Estimates for ideal, clean interfaces

At the surrogate r2SCAN+rVV10 level, Zr2InN (0001)/Xe (111) (remark: this method failed a lab check: work of separation) shows a work of interfacial separation of 0.3 J/m^2. At the surrogate r2SCAN+rVV10 level, Ag(111) on YPO4(100) (zircon structure) (remark: this method failed a lab check: a work of adhesion's change between two substrates) shows a work of separation (WoS) of 0.7 J/m^2. At the surrogate r2SCAN+rVV10 level, FeNi (100)/SrO (100) (remark: this method failed a lab check: work of separation) shows a work of interfacial separation of 1.6 J/m^2. At the surrogate r2SCAN+rVV10 level, V6Si5 (010)/AuZn (100) shows a work of interfacial separation of 3.1 J/m^2. At the surrogate r2SCAN+rVV10 level, Ge2ON2 (100)/RbO (011) shows a work of interfacial separation of 1.1 J/m^2. According to surrogate r2SCAN+rVV10, t-ZrO2 (100)/CaS (100) has a work of interfacial separation of 0.7 J/m^2. At the surrogate r2SCAN+rVV10 level, TiSi2 (010) [Cmcm]/TiGe2 (010) shows a work of interfacial separation of 2.8 J/m^2. At the surrogate r2SCAN+rVV10 level, Fm-3m Pt(111) on Pnma Sr2Ge(001) (remark: this method failed a lab check: work of separation) shows a work of interfacial separation of 2.9 J/m^2.